# Properties predicted by machine learning (not first-principles results)

formula; symmetry; functional; resistivity ρ at 300 K [μΩ·cm]
Ru3Sn; P4/mmm, #123; ML-r2SCAN; 21
PrGd7Ga2Ir14; C2/c, #15; ML-PBEsol with spin–orbit coupling; 121
Hf3GeC2; P63/mmc; ML-r2SCAN; 19
Y2Mg3Sc3Al18; I4mm, #107; ML-r2SCAN; 18
CaTh3Ba4; Cmmm, #65; ML-r2SCAN; 90
MgGe; P4/mmm; ML-r2SCAN; 11
CaGa; Cmcm, #63; ML-r2SCAN; 42
V4GaC3; P6_3/mmc, #194; ML-PBEsol; 31
Ni3B; Pnma, #62; ML-r2SCAN; 18
YIr2P2; I4/mmm, #139; ML-PBEsol with spin–orbit coupling; 46
NbC; Fm-3m, #225; ML-PBEsol; 17
Y4RuAu3; Fmmm, #69; ML-PBEsol; 27
Zr12Cr2Co3Ge8C9; P2/m; ML-r2SCAN; 74
AcRh2Sn2; P4/nmm, #129; ML-r2SCAN; 51
K2Pt2Sn; C222_1, #20; ML-r2SCAN; 44
Hf2In5Sn2Bi; P4/mmm, #123; ML-PBEsol with spin–orbit coupling; 32